ML estimates

We ran ML-r2SCAN on BaAg22F15 in Cm and found that its g(EF) is 0.096 per eV per atom.
When Al₅Ag₁₈GePd₃ in Fm3̄m, no. 225 is calculated with ML-r2SCAN, the g(EF) is 0.275 per eV per atom.
When VCr₃Ir₄ in I4/mmm, no. 139 is calculated with ML-r2SCAN, the g(EF) is 0.82 per eV per atom.
When In₄SnTe₅ in I4/mmm, no. 139 is calculated with ML-r²SCAN+rVV10, the g(EF) is 0.448 per eV per atom.
We ran ML-r2SCAN on Sr4RhAg3 in Pmm2 and found that its g(EF) is 0.509 per eV per atom.
We ran ML-r2SCAN on La₂In₄AuAl₃ in P4̄m2, no. 115 and found that its g(EF) is 0.248 per eV per atom.
When BaRu₂O₅ in P3m1, no. 156 is calculated with ML-r2SCAN, the g(EF) is 0.268 per eV per atom.
We ran ML-r2SCAN on Pr5Co3F in I4/mcm and found that its g(EF) is 0.654 per eV per atom.
We ran ML-r2SCAN on Pd₂Pt₄Al₃ in Cmce, no. 64 and found that its g(EF) is 0.298 per eV per atom.
We ran ML-r2SCAN on PtIr₅ in P6₃/mmc, no. 194 and found that its g(EF) is 1.17 per eV per atom.
We ran ML-r2SCAN on Ti₂₀Al₉Cr₁₂C₂₁ in P4mm, no. 99 and found that its g(EF) is 0.281 per eV per atom.
When La₂In₄AuGa₃ in P4̄m2, no. 115 is calculated with ML-r2SCAN, the g(EF) is 0.251 per eV per atom.